Output of a DFT surrogate for real and hypothetical materials (not simulated directly)

With ML-HSE06, we obtain for Cu2ZnIn2Se5 (C2221) an estimated energy band gap of 0.99 eV. Calculations on BaBe(BO₃)F (P6̄) with ML-HSE06 yield an estimated energy band gap of 6.65 eV. With ML-PBE0, we obtain for K₂RbVO₄ (R3̄) an estimated energy band gap of 6.31 eV. Calculations on CsAlSn2SbI11 (C2/m) with ML-HSE06 yield an estimated energy band gap of 2.32 eV. With ML-HSE06, we obtain for Rb₂Bi₂USe₆ (C2/m) an estimated energy band gap of 2.42 eV. With ML-HSE06, we obtain for Ba₂Mn(AsO₄)₂ (P1̄) an estimated energy band gap of 3.98 eV. With ML-HSE06, we obtain for Sc72O71N24Se (Cm) an estimated energy band gap of 3.21 eV. With ML-HSE06, we obtain for Li₂HgSiSe₄ (I4̄2m) an estimated energy band gap of 2.26 eV. With ML-HSE06, we obtain for SmTe₂I (Cmcm) (remark: 4f levels left out) an estimated energy band gap of 0.00 eV. Calculations on FeGeF₇ (P2₁/c) with ML-HSE06 yield an estimated energy band gap of 5.06 eV. Calculations on C13H8N2O5 (P-1) with ML-HSE06 yield an estimated energy band gap of 2.85 eV. With ML-HSE06, we obtain for Hg₆CdAs₄I₆ (Pa3̄) an estimated energy band gap of 2.16 eV. With ML-HSE06, we obtain for TlH₅S₂O₈ (C2/c) an estimated energy band gap of 6.72 eV. Calculations on K2NaBP2 (P21/m) with ML-HSE06 yield an estimated energy band gap of 2.68 eV. With ML-HSEsol, we obtain for Sr₂Bi₂O₅ (P2₁/m) an estimated energy band gap of 3.28 eV. With ML-HSE06, we obtain for Ba3Ag3SbAs2 (P-62m) an estimated energy band gap of 0.21 eV. With an ML model of an optimally tuned hybrid with spin-orbit coupling, we obtain for Zn₂AlSbN₄ (Pmn2₁) an estimated energy band gap of 2.70 eV. Calculations on Li₅Mg₅Bi₂As₃Se₂₅ (P1̄) with ML-HSE06 yield an estimated energy band gap of 1.90 eV. Calculations on L21 Ni₂NbSn with ML-HSE06 yield an estimated energy band gap of 0.00 eV. With ML-PBE0, we obtain for Cs8Li8Pb7NiF48 (C2) an estimated energy band gap of 4.70 eV. Calculations on AgSr2B2Ge2O8(AsO4) (Ibca) with ML-HSE06 yield an estimated energy band gap of 3.79 eV. With ML-HSE06, we obtain for SrZrAg₂Te₄C₁₁O₃ (P1) an estimated energy band gap of 0.10 eV. With ML-HSE06, we obtain for Be₆Sn₃Ge₃As₈Br₄ (P1̄) an estimated energy band gap of 1.11 eV. With ML-HSE06, we obtain for Ba₂V₃O₉ (P2₁) an estimated energy band gap of 3.25 eV. With ML-HSE06, we obtain for Mg₃Mo₂O₉ (Cmcm) an estimated energy band gap of 5.24 eV. Calculations on Rb2GeSi3O9 (P63/m) with ML-HSE06 yield an estimated energy band gap of 6.34 eV. With an ML model of an optimally tuned hybrid with spin-orbit coupling, we obtain for TlDy15O23(O2) (P1) (remark: 4f levels left out) an estimated energy band gap of 4.75 eV. Calculations on Ba₉Sn₂GeTe₈Se₄ (P4/mmm) with ML-DD-r2SCANH with spin-orbit coupling yield an estimated energy band gap of 0.69 eV. With ML-HSE06, we obtain for Ba₆Tc₂SP₆ (R3̄) an estimated energy band gap of 0.43 eV. With ML-HSE06+D3, we obtain for Sn₈(CFrTe)(SCFr)₇F₈ (Cm) an estimated energy band gap of 2.11 eV. With ML-HSE06, we obtain for NiTi₁₁Te₁₆ (P1̄) an estimated energy band gap of 0.00 eV. Calculations on CaVPt3Se3 (I4/mmm) with ML-HSE06 yield an estimated energy band gap of 0.00 eV.